Estimates, from a fitted model

Columns: ML-estimated formation enthalpy per atom [eV per atom]; ML-estimated compression modulus [GPa]; ML-estimated Debye temperature θ_D [kelvins]; ML-estimated room-temperature thermal conductivity [W/(m K)]
MgSiBr2Cl4: -1.6, 14.1, 180, 1.2
La13Gd3S24: -2.4, 77, 286, 1.3
CaAl1.69Ga0.31S4 (Fddd): -1.6, 47.5, 362, 2.0
Cu0.73OZn0.27: -1.0, 99, 355, 4.9
antimony pentafluoride (SbF5): -2.3, 14.2, 234, 2.6
BiRuF6 (R-3): -2.1, 15.5, 207, 1.4
RuAl3: -0.53, 130, 485, 10
MnBi2Ag4S6: -0.34, 47.3, 173, 0.35
Sc0.01Ta0.99: -0.03, 195, 254, 56
LiTi2C: -0.50, 90, 472, 28
Ag2Mo3WSe9: -0.55, 65, 203, 1.4
Ca(BrO3)2: -0.78, 30.0, 280, 2.0
CaSn(NdO3)2: -3.2, 142, 440, 2.9
Zn0.58Co0.42O: -1.6, 160, 446, 5.7
BaGeSe3: -1.2, 27.8, 183, 0.71
SrLiZr2F11 (I4/m): -4.0, 45.0, 332, 1.5